Estimated by a model fitted to DFT

Within ML-r2SCAN+rVV10, Fm-3m Fe3Si(110) on Fm-3m Rb2Se(110) (remark: this method failed a lab check: work of separation) is found to have a work of separation of 0.94 J/m².